Learned estimates of DFT results for materials that may not exist (not simulated directly)

compound, space group, case, theory, remark, "E_f(q = -1, E_F = E_VBM) [eV]"
Mg2Rb3F7, "I4/mmm, No. 139", "Mg_Rb center, in the growth that favours it most", ML-r2SCAN with HSE06 band edges, further charges may be stable, 10.49
LaNaSe2, "Pna2_1, No. 33", "Na_La center, in the growth that favours it most", ML-r2SCAN+rVV10 with HSE06 band edges, further charges may be stable, 2.45
ZnAlGeS4, I-4, "Ge on Al's site, in the growth that favours it most", ML-r2SCAN with HSE06 band edges, further charges may be stable, 1.69
orthorhombic aluminum molybdate, -, "Re_Mo center, in the growth that favours it most", ML-r2SCAN with HSE06 band edges, further charges may be stable, 6.81
Sr4MgSi2N6, Fddd, "Si vacancy, in the growth that favours it most", ML-r2SCAN with HSE06 band edges, further charges may be stable, 6.37
MgCdTe2, P3m1, "K on Te's site, in the growth that favours it most", ML-r2SCAN+rVV10 with HSE06 band edges, further charges may be stable, 3.93
magnesium carbonate, "R-3c, No. 167", "H_i center, in the growth that favours it most", ML-r2SCAN with HSE06 band edges, further charges may be stable, 6.84
zircon-type titanium orthosilicate, -, "F_O center, in the growth that favours it most", ML-r2SCAN with HSE06 band edges, further charges may be stable, 5.91
Mg2SiGeP4, "I-4, No. 82", "Mg_Si center, in the growth that favours it most", ML-r2SCAN with HSE06 band edges, further charges may be stable, 3.24
Ga8As7P, "F-43m, No. 216", "C_P center, in the growth that favours it most", ML-r2SCAN with HSE06 band edges, further charges may be stable, 2.17
YCoGeO5, P21/m, "Al on Ge's site, in the growth that favours it most", ML-r2SCAN with HSE06 band edges, further charges may be stable, 2.43
dibarium trisilicate, "P2_1, No. 4", "P_Si center, in the growth that favours it most", ML-r2SCAN with HSE06 band edges, further charges may be stable, 7.04
boron nitride, "P6_3mc, No. 186", "Vac_N center, in the growth that favours it most", ML-r2SCAN with HSE06 band edges, further charges may be stable, 10.18
Sr3RhC3N3, "P6_3/m, No. 176", "Vac_C center, in the growth that favours it most", ML-r2SCAN with HSE06 band edges, further charges may be stable, 1.86
InBiO3, C2/c, "interstitial O, in the growth that favours it most", ML-r2SCAN with HSE06 band edges, further charges may be stable, 3.98
ZnCd7Te8, "F-43m, No. 216", "F_Te center, in the growth that favours it most", ML-r2SCAN+rVV10 with HSE06 band edges, further charges may be stable, 2.94
Y3ScO6, Cmc21, "Mg on Y's site, in the growth that favours it most", ML-r2SCAN with HSE06 band edges, further charges may be stable, 3.02
Y2SrC2, "P-3m1, No. 164", "C_i center, in the growth that favours it most", ML-r2SCAN with HSE06 band edges, further charges may be stable, 3.53
sodium niobate, "R-3, No. 148", "Cl_O center, in the growth that favours it most", ML-r2SCAN with HSE06 band edges, further charges may be stable, 6.59
CdS2, Pa-3, "P on S's site, in the growth that favours it most", ML-r2SCAN with HSE06 band edges, further charges may be stable, 2.73
CdMgTeSe, "R3m, No. 160", "I_Se center, in the growth that favours it most", ML-r2SCAN+rVV10 with HSE06 band edges, further charges may be stable, 3.34
germanium(IV) sulfate, "C2/m, No. 12", "S_Ge center, in the growth that favours it most", ML-r2SCAN with HSE06 band edges, further charges may be stable, 5.69
ScSb3Se6, "R3m, No. 160", "Vac_Sb center, in the growth that favours it most", ML-r2SCAN+rVV10 with HSE06 band edges, further charges may be stable, 0.87
boron arsenate, "P3_121, No. 152", "H_i center, in the growth that favours it most", ML-r2SCAN with HSE06 band edges, further charges may be stable, 6.05